Surrogate-model predictions

[estimated HSE06] HfO2 (Pca21), Sr_Hf-W_Hf pair (remark: shallow levels aren't counted): transition level above valence band (-5/-6) = 5.67 eV